Estimated by a model fitted to DFT

crystal  case  functional  remark  result
monoclinic hafnium(IV) oxide  Ti(Hf)-B(Hf)  ML-estimated HSE06 hybrid DFT  shallow levels aren't counted  transition level ε(2+/+) measured from the VBM 0.3 eV
4H-carborundum  Mn(i)-Al(Si)  estimated HSE06 hybrid DFT  shallow levels aren't counted  transition level ε(+/0) measured from the VBM 1.68 eV